Machine-learning estimates, not calculations

{"compound": "diamond cubic Si", "system": "Co at an interstitial site next to P occupying one Si site", "method": "estimated HSE06", "remark": "shallow levels aren't counted", "distance of the +2/+1 level below the conduction band [eV]": 0.54}
{"compound": "wurtzite AlN", "space_group": "P63mc", "system": "complex formed by an aluminum vacancy and a vanadium interstitial", "method": "ML-predicted HSE06", "remark": "shallow levels aren't counted", "(1+/2+) charge transition level below the CBM [eV]": 3.93}
{"compound": "hexagonal La2O3", "system": "Li_La substitution next to Sr in place of one La atom", "method": "surrogate HSE06", "binding energy of the pair in charge state -3 [eV]": -0.07}
{"compound": "Si2N2O", "space_group": "Cmc21", "system": "gallium substituting for nitrogen next to a Co_i interstitial", "method": "ML-predicted HSE06", "binding energy for E_F pinned at the conduction band's bottom [eV]": 0.09}